# Values estimated by a neural network for real and hypothetical materials (not first-principles results)

* orthorhombic Sc3In13 (space group No. 38): ML-r2SCAN mean interband ε″ (800–2500 nm) 76
* tetragonal ordered Ag3Ta0.5Nb0.5S4 (space group No. 115): ML-r²SCAN+rVV10 shifted to the HSE06 gap estimated absorption onset energy minus bandgap 0.51 eV
* Mg15Ga12Co13Cu3Pt3 (space group R3m): ML-r2SCAN DOS at EF 0.35 per eV per atom
* CsZnBaF5 (space group Imma): ML-r2SCAN mass density 5.0 g/cc